Learned estimates of DFT results for real and hypothetical materials

With ML-HSE06 hybrid DFT, we obtain for Nb-site Fe (FeNb) in triclinic NbHgAg3O4 in P1, No. 1 (remark: further charges may be stable) an ε(+1/0) − Ev of 0.0 eV. With ML-r2SCAN+rVV10 with HSE06 band edges, we obtain for F on S's site in AgScP2S6 in P-31c (remark: further charges may be stable) an ε(+1/0) − Ev of 1.3 eV. Calculations on Si on Mg's site in MgSiAs2 in I-42d with ML-DD-RSH-CAM (remark: further charges may be stable) yield an ε(+1/0) − Ev of 1.4 eV. Calculations on Ta on the Se site (TaSe) in hexagonal Ta6O19Se2 in P6_3/m, No. 176 with ML-r2SCAN+rVV10 with HSE06 band edges (remark: further charges may be stable) yield an ε(+1/0) − Ev of 4.0 eV.